TaSi2(0001) [P6422]/FeNi3(111) [Pm-3m] interface | ML-r2SCAN+rVV10 (remark: this method failed a lab check) | work of separation: 4.8 J/m²
germanium monotelluride [R3m], Ge–Te antisite pair, charge: 0 | ML-r2SCAN+rVV10 | energy to exchange two nearby atoms: 1.4 eV
W3P4Se12(10-12) slab [P31m] | ML-r2SCAN+rVV10 | surface energy: 0.5 J/m2
Ca30Cu2Sb10Pt3(010) slab [Cmcm] | ML-r²SCAN | surface energy: 0.6 J/m2
RbZnInSbAs(012) slab [Pnma] | ML-r2SCAN+rVV10 | surface energy: 0.5 J/m2
RuB2(110) with a Cr(110) overlayer | ML-r2SCAN+rVV10 (remark: this method failed a lab check) | work of separation: 4.6 J/m²
FeCu5Si2Ir2 [R-3m], (11-23) surface | ML-GGA-PBEsol | work function: 4.9 eV
CdZn4Se5 [R3m] | ML-r2SCAN+rVV10 (remark: without LO-TO splitting) | highest zone-center phonon: 244 cm-1